Machine-learning estimates, not calculations

Within ML-predicted HSE06, a complex of vanadium in an interstitial position and Li substituting for Y in bixbyite Y$_2$O$_3$ is found to have an E$_b$ for Li$_{Y}$′′ + vanadium$_{i}^{•}$ ⇌ (Li$_{Y}$-vanadium$_{i}$)′ (isolated defects minus complex) of 1.47 eV.
Within surrogate HSE06, the (v$_{Sc}$ + Ti$_{Sc}$) complex in cubic Sc$_2$O$_3$ in #206 (remark: shallow levels aren't counted) is found to have an E(−2/−3) - E$_{VBM}$ of 4.84 eV.
The (Co$_{i}$ + Cl$_{i}$) complex in diamond-cubic Ge was studied in ML-estimated HSE06 (remark: shallow levels aren't counted), where its E(+1/0) - E$_{VBM}$ equals 0.56 eV.
Within ML-HSE06, the (F$_{P}$ + Ba$_{Ga}$) complex in cubic GaP (remark: shallow levels aren't counted) is found to have an E(+1/0) - E$_{VBM}$ of 1.28 eV.
S migration by the interstitial mechanism in BeO in P63mc (wurtzite, charge 0) was studied in ML-predicted r2SCAN, where its migration barrier equals 1.4 eV.
Within surrogate r2SCAN, Si migration by the interstitial mechanism in WSe2 in P63/mmc (bulk 2H, charge 0) is found to have a migration barrier of 0.99 eV.
Within estimated HSE06, the (P$_{N}$ + Ca$_{B}$) complex in h-BN in #194 (remark: shallow levels aren't counted) is found to have an E(0/−1) - E$_{VBM}$ of 3.2 eV.
Within ML-estimated HSE06, I on O's site next to Lu on Hf's site in HfO2 in Pca21 (remark: shallow levels aren't counted) is found to have an E(0/−2) - E$_{VBM}$ of 5.2 eV.
Within ML-predicted r2SCAN, diffusion of the Sb$_{Si}$-v$_{Si}$ complex in Si in #227 (diamond-cubic, q=-2) is found to have a migration barrier of 1.33 eV.
Within ML-predicted HSE06, the (H$_{i}$ + Be$_{Zn}$) complex in sphalerite ZnTe is found to have an E$_b$ for E$_F$ at the CBM (isolated defects minus complex) of 0.35 eV.
Within estimated HSE06, the (Zn$_{Zr}$ + Ti$_{Zr}$) complex in monoclinic ZrO$_2$ (remark: shallow levels aren't counted) is found to have an E(+3/+2) - E$_{VBM}$ of 0.15 eV.
Within estimated HSE06, the (C$_{i}$ + I$_{O}$) complex in HfZrO$_4$ in #7 (ordered mixed crystal) is found to have an E$_b$ for I$_{O}^{•}$ + C$_{i}$′′ ⇌ (I$_{O}$-C$_{i}$)′ (isolated defects minus complex) of 0.95 eV.